* P2_1/c XeF4(10-2)/R-3m LiCoO2(10-14) heterostructure: ML-r2SCAN+rVV10 with HSE06 band edges hole barrier from XeF$_{4}$ into LiCoO$_{2}$ -1.2 eV
* Ba$_{3}$Mo$_{2}$O$_{9}$ (R$\bar{3}$c, No. 167): ML-r2SCAN meta-GGA isotope-pure κ$_{ph}$ at room temperature, averaged over directions (BTE, r2SCAN) 1.2 W/mK
* In0.3125Al0.6875As0.5625P0.4375/Al0.625Ga0.375As on InAs(001): ML-HSE06 + SOC (remark: this method failed a lab check) hole barrier from In$_{0.3125}$Al$_{0.6875}$As$_{0.5625}$P$_{0.4375}$ into Al$_{0.625}$Ga$_{0.375}$As -0.2 eV
* Fd-3m Ca2Nb2O7(110) on P42/mnm TiO2(110), fit 3: ML-r2SCAN+rVV10 with HSE06 band edges hole barrier from Ca$_{2}$Nb$_{2}$O$_{7}$ into TiO$_{2}$ 1.1 eV
* Mn$_{2}$Pd$_{6}$B (Fm$\bar{3}$m, No. 225), neutral Mn monovacancy (V$_{\mathrm{Mn}}$), Mn-rich regime: ML-r2SCAN meta-GGA formation energy 2.2 eV
* (10$\bar{1}$1) TlBe$_{3}$Cd$_{3}$SnSb$_{3}$Se$_{12}$ surface (R3, No. 146): ML-r2SCAN+rVV10 surface energy σ 0.4 J m-2
* Ca$_{5}$Y$_{3}$Ga$_{5}$Pd$_{10}$ (P2$_{1}$/m, No. 11): ML-r2SCAN meta-GGA heat of formation -0.8 eV/atom
* SiB$_{4}$O$_{8}$ (C2, No. 5): ML-HSE06 hybrid DFT estimated electronic band gap 9.2 eV
* SrNb$_{2}$O$_{4}$ (Pbcm, No. 57), F-for-O substitution (F$_{\mathrm{O}}$), growth conditions most conducive to defect formation: ML-r2SCAN with HSE06 band edges (remark: further charges may be stable) defect formation energy at mid-gap 1.6 eV
* LaPt$_{5}$/α-Ga$_{2}$O$_{3}$(0001): ML-r2SCAN with HSE06 band edges (remark: this method failed a lab check) n-type SBH 1.2 eV
* crystalline MoNbC$_{2}$–amorphous HfO$_{2}$ interface: ML-r2SCAN meta-GGA (remark: a learned potential made the glass) W$_{sep}$ (unrelaxed) 1.4 J m-2
* (01$\bar{1}$1) Ba$_{2}$Ta$_{2}$Ga$_{4}$Ag$_{4}$O$_{13}$ surface (P$\bar{3}$m1, No. 164): ML-r2SCAN meta-GGA surface energy σ 0.8 J m-2
* RuRh$_{3}$Al$_{4}$ (Pmmm, No. 47): ML-r2SCAN meta-GGA heat of formation -1.1 eV/atom
* hexagonal C(0001)/tetragonal PbTiO$_{3}$(100) Schottky contact: ML-r2SCAN+rVV10 with HSE06 band edges (remark: this method failed a lab check) n-type SBH 1.5 eV
* Sc$_{10}$SiCSe$_{4}$S$_{4}$ (P3, No. 143): ML-r2SCAN meta-GGA heat of formation -1.8 eV/atom
* Sr$_{6}$Mg$_{2}$Al$_{3}$Sb$_{4}$RhO$_{20}$ (R3m, No. 160), Al diffusion via vacancies, ion charge: 1, path: the easiest: ML-HSE06 on a learned potential's paths migration barrier 2.3 eV